Machine-learning estimates, not calculations

| crystal | space group | system | theory | remark | result |
|---|---|---|---|---|---|
| monoclinic ordered Hf0.5Zr0.5O2 | Pc | (K_Hf + W_Hf) complex, long-range-ordered alloy | surrogate HSE06 | shallow levels aren't counted | charge-state transition level (+1/−1) under the CBM 4.2 eV |
| monoclinic zirconia | - | (O_Zr + Ti_Zr) complex | ML-HSE06 | shallow levels aren't counted | charge-state transition level (+2/+1) under the CBM 4.14 eV |
| rutile germanium dioxide | - | (Mg_Ge + Zn_Ge) complex | ML-HSE06 | shallow levels aren't counted | charge-state transition level (−2/−3) under the CBM 1.79 eV |
| HfO2 | Pca21 | interstitial Hf next to interstitial O | ML-HSE06 | shallow levels aren't counted | charge-state transition level (0/−1) under the CBM 1.12 eV |
| α-alumina | - | (Li_i + O_i) complex | surrogate HSE06 | shallow levels aren't counted | charge-state transition level (+2/+1) under the CBM 7.38 eV |